All values below are estimates from a machine-learned model of what the named method would give, not calculations or measurements. Some random noise has been added.

The ML-estimated DFT-HSE06 functional places the binding energy (positive if they attract) (between neutral defects) for a complex of a sodium interstitial and a substitutional tellurium impurity at the carbon site in 4H-SiC at 0.24 eV.
Going by ML-estimated DFT-HSE06, the Eb for neutral pair from neutral constituents (positive = bound) for the Bi-Ca pair (Bi(Ga)–Ca(Ga)) in zinc blende gallium arsenide (No. 216) should be about 1.25 eV.
The ML-estimated DFT-HSE06 binding energy E_b for neutral pair from neutral constituents (> 0 is attractive) for As on Se's site next to interstitial Zn in 2H-WSe2 (P63/mmc) is about 2.03 eV.
ML-estimated DFT-HSE06 puts the binding energy E$_b$ (neutral pair from neutral constituents, > 0 is attractive) for the complex formed by Si on the O site and P on the O site in cubic Cu$_2$O (#224) at -0.20 eV.
In ML-estimated DFT-HSE06, the association energy (neutral defects, energy cost of separating the pair) associated with Bi on La's site next to interstitial Mn in rhombohedral LaAlO3 (R-3c) is 1.7 eV.
Note on a Be dopant on an Al site paired with a Cl dopant on an O site in corundum (Al₂O₃): E_bind for neutral defects (energy released on pairing) with ML-estimated DFT-HSE06 is about 7.2 eV.
Note that the ML-estimated DFT-HSE06 E_bind (positive = bound) for neutral defects for a Si-on-As substitution adjacent to a Cl-on-As substitution (Si_{As}–Cl_{As}) in AlAs is about 1.7 eV.
In the ML-estimated DFT-HSE06 description of the Hf-Sc pair (Hf_i–Sc_i) in aluminum nitride (AlN), the Eb for neutral pair from neutral constituents (energy released on pairing) is -0.1 eV.
ML-estimated DFT-HSE06 predicts the E_bind (positive if bound) for neutral pair from neutral constituents for the complex formed by interstitial aluminum and interstitial molybdenum in anatase titanium(IV) oxide (I41/amd) to be 0.1 eV.
ML-estimated DFT-HSE06 | the Fe-Br pair (Fe_Mo–Br_S) in molybdenite (MoS2) (P63/mmc) | E_b (> 0 is attractive) for neutral defects | about 2.2 eV
Based on ML-estimated DFT-HSE06, the association energy (energy cost of separating the pair) for neutral pair from neutral constituents for Re on Zn's site next to interstitial Cu in zinc-blende ZnS (F-43m) is estimated at 1.05 eV.
According to ML-estimated DFT-HSE06, the pairing energy (neutral pair from neutral constituents, isolated defects minus complex) for the Mo-Si pair (Mo_i–Si_O) in rutile GeO2 (P4_2/mnm) equals about 3.0 eV.
System: Si on B's site next to interstitial Au in cubic BAs (F-43m); functional: ML-estimated DFT-HSE06; complex binding energy for neutral pair from neutral constituents (positive = bound): about 1.1 eV.
If ML-estimated DFT-HSE06 is used for an Al–Ti defect pair (Al_i–Ti_i) in zinc selenide (ZnSe), the resulting binding energy Eb (neutral pair from neutral constituents, energy released on pairing) is 1.14 eV.
